Estimated by a model fitted to DFT

PdGa(110)/V3Sn(100); surrogate r2SCAN+rVV10; work of separation W_sep 3.18 J m⁻²
Cu(100)/Zn2V2O7(111); surrogate r2SCAN+rVV10 (remark: this method failed a lab check: work of separation); work of separation W_sep 1.1 J m⁻²